Machine-learning estimates, not calculations

## anatase (TiO2), N in place of one O atom next to P replacing a Ti atom
ML-estimated HSE06 results
neutral-state association energy: 2.59 eV

## α-Al2O3, Ba_Al-Zr_Al pair
ML-predicted HSE06 results
neutral complex dissociation energy: 5.51 eV

## α-quartz SiO2, Cd in place of one Si atom paired with substitutional P on the O sublattice
ML-predicted HSE06 results
remark: shallow levels aren't counted
transition level above valence band (0/-1): 3.57 eV

## B4 ZnO, Be on Zn's site next to N on O's site
ML-estimated HSE06 results
remark: shallow levels aren't counted
ε(+4/+3) referenced to the valence band edge: 0.07 eV